formula  symmetry  case  method  remark  EA [eV]
monoclinic ZnF4  C2/c  (110) face, from the bulk band edges  ML-r²SCAN+U+rVV10  -  7.25
monoclinic Mo3SeO12  P2_1/c  (100) face, from the bulk band edges  ML-HSE06  -  6.46
orthorhombic Sb2GeS4  Pnma  (011) face, from the bulk band edges  ML-HSE06  -  4.07
rhombohedral Sr3Dy4O9  R32  (0001) face, from the bulk band edges  ML-r2SCAN  4f levels left out  -1.26
orthorhombic Li2CeCl5  Pnma  (100) face, from the bulk band edges  ML-r²SCAN+rVV10  -  4.06
monoclinic C6H7NO3  P2_1/m  (10-1) face, from the bulk band edges  ML-r²SCAN+rVV10  -  2.73
tetragonal Ac3Si6N11  P4bm  (100) face, from the bulk band edges  ML-r²SCAN+rVV10  -  1.14
SnMnF6  Fm-3m  (100) surface, from the bulk band edges  ML-HSE06  -  4.74
orthorhombic Na3BaAs2  Immm  (100) face, from the bulk band edges  ML-HSE06  -  1.51
orthorhombic KHgAsO3  Cmce  (111) face, from the bulk band edges  ML-HSE06  -  2.19
triclinic WBi2O5  P-1  (010) face, from the bulk band edges  ML-r²SCAN+U  -  3.27
rhombohedral Ba3Tb4O9  R32  (10-11) face, from the bulk band edges  ML-HSE06  4f levels left out  0.65
BaCaBeAs2  Cmc21  (100) surface, from the bulk band edges  ML-r²SCAN+rVV10  -  2.68
Li2Fe2Sn2SbO10  P2/m  (10-1) surface, from the bulk band edges  ML-HSE06  -  4.02
tetragonal ordered CuGa0.5In0.5Te2  I-4  (110) face, from the bulk band edges  ML-r2SCAN  -  4.18
LuRuO4Cl  P21/c  (010) surface, from the bulk band edges  ML-HSE06  -  5.62
triclinic ZnMo3Te4  P-1  (001) face, from the bulk band edges  ML-HSE06  -  4.26
tetragonal LuAgS2  I4_1/amd  (101) face, from the bulk band edges  ML-HSE06  -  3.49
tetragonal Ba2CaAlN3  P4/mmm  (110) face, from the bulk band edges  ML-HSE06  -  1.11
monoclinic Sc2S3  P2_1/m  (10-1) face, from the bulk band edges  ML-HSE06  -  4.28
monoclinic Rb3LaF6  C2/m  (111) face, from the bulk band edges  ML-r2SCAN  -  0.61
monoclinic CaAgVS4  P2_1/m  (001) face, from the bulk band edges  ML-HSE06  -  4.56
orthorhombic Lu2FeTiO6  Pmm2  (110) face, from the bulk band edges  ML-r²SCAN+U  -  2.49
MgSc2S4 thiospinel  -  (111) face, from the bulk band edges  ML-HSE06  -  3.23
tetragonal GaF2  I4_1/a  (001) face, from the bulk band edges  ML-HSE06  -  2.96
tetragonal CuBe2AlSe4  I-42m  (110) face, from the bulk band edges  ML-r2SCAN  -  3.19
triclinic K2Cu(NH2)4  P-1  (001) face, from the bulk band edges  ML-r2SCAN  -  1.96
rhombohedral Ca2Zr7O16  R-3  (11-23) face, from the bulk band edges  ML-HSE06  -  1.97
trigonal CoO2  P-3m1  (0001) face, from the bulk band edges  ML-HSE06  -  6.86
monoclinic ordered CdGeSb0.5As1.5  C2  (100) face, from the bulk band edges  ML-HSE06  -  4.54
tetragonal BaNiF4  I4_1/a  (101) face, from the bulk band edges  ML-r2SCAN  -  1.98
cubic Ba2CePtO6  Fm-3m  (110) face, from the bulk band edges  ML-r2SCAN  -  4.13